{"formula": "orthorhombic Sr2VO4Cl", "sg": "Pbcm, no. 57", "xc": "ML-DFT (r2SCAN)", "ion-clamped dielectric constant (r²SCAN)": 3.2}
{"formula": "monoclinic Mn6OF11", "sg": "Cm, no. 8", "xc": "ML-hybrid DFT (HSE06)", "electronic part of the relative permittivity (εel)": 2.9}
{"formula": "Be4B6O12S", "sg": "R3c", "xc": "ML-hybrid DFT (HSE06)", "electronic part of the relative permittivity (εel)": 2.9}
{"formula": "monoclinic RbLaSnS4", "sg": "P21/m, no. 11", "xc": "ML-DFT (r2SCAN)", "electronic part of the relative permittivity (εel)": 4.5}
{"formula": "tetragonal ZnInNi2F10", "sg": "P4mm, no. 99", "xc": "ML-PBEsol+U", "electronic part of the relative permittivity (εel)": 3.5}
{"formula": "Tl4CdBr6", "sg": "P4/mnc", "xc": "ML-hybrid DFT (HSE06)", "electronic part of the relative permittivity (εel)": 4.9}
{"formula": "monoclinic Li2SrMg(PO4)2", "sg": "C2/c, no. 15", "xc": "ML-hybrid DFT (HSE06)", "electronic part of the relative permittivity (εel)": 2.6}
{"formula": "triclinic Mg2VMoO6", "sg": "P1, no. 1", "xc": "ML-r2SCAN+U and HSE06", "electronic part of the relative permittivity (εel)": 5.8}
{"formula": "hexagonal CaSi3HgGe5O18", "sg": "P-6, no. 174", "xc": "ML-DFT (r2SCAN)", "ion-clamped dielectric constant (r²SCAN)": 2.9}
{"formula": "CsRb2SbO4", "sg": "Pnma", "xc": "ML-hybrid DFT (HSE06)", "electronic part of the relative permittivity (εel)": 2.7}
{"formula": "rhombohedral MgCr2HfS6", "sg": "R3, no. 146", "xc": "ML-hybrid DFT (HSE06)", "electronic part of the relative permittivity (εel)": 8}
{"formula": "LuY3Ti4O14", "sg": "P-421m", "xc": "ML-hybrid DFT (HSE06)", "electronic part of the relative permittivity (εel)": 4.8}
{"formula": "NaAlMgTiO4", "sg": "P21/m", "xc": "ML-r2SCAN+U", "electronic part of the relative permittivity (εel)": 4.2}
{"formula": "rhombohedral Sn3W2O9", "sg": "R-3m, no. 166", "xc": "ML-DFT (r2SCAN)", "ion-clamped dielectric constant (r²SCAN)": 5.6}
{"formula": "triclinic KIn2TaCl8", "sg": "P-1, no. 2", "xc": "ML-DFT (r2SCAN)", "ion-clamped dielectric constant (r²SCAN)": 4.3}
{"formula": "AlSi4N7", "sg": "F222", "xc": "ML-DFT (r2SCAN)", "electronic part of the relative permittivity (εel)": 4.2}
{"formula": "trigonal CaZnO2", "sg": "P3121, no. 152", "xc": "ML-DFT (r2SCAN)", "ion-clamped dielectric constant (r²SCAN)": 3.6}
{"formula": "In3CuTe5As2", "sg": "P2", "xc": "ML-HSEsol", "electronic part of the relative permittivity (εel)": 11}
{"formula": "monoclinic La2SeS2", "sg": "P21/c, no. 14", "xc": "ML-hybrid DFT (HSE06)", "electronic part of the relative permittivity (εel)": 6.6}
{"formula": "rhombohedral Ge3Al2S3", "sg": "R-3, no. 148", "xc": "ML-DFT (r2SCAN)", "ion-clamped dielectric constant (r²SCAN)": 8}
{"formula": "tetragonal Mg2ZnCd2S5", "sg": "I-4m2, no. 119", "xc": "ML-DFT (r2SCAN)", "ion-clamped dielectric constant (r²SCAN)": 4.7}
{"formula": "triclinic CsAmSb6Mo2O21", "sg": "P-1, no. 2", "xc": "ML-DFT (r2SCAN)", "electronic part of the relative permittivity (εel)": 4.3}
{"formula": "SnGe2F6", "sg": "C2/c", "xc": "ML-r2SCAN and r2SCAN+rVV10", "electronic part of the relative permittivity (εel)": 3.0}
{"formula": "cubic NaF", "sg": "Fm-3m, no. 225", "xc": "ML-DFT (r2SCAN)", "ion-clamped dielectric constant (r²SCAN)": 1.9}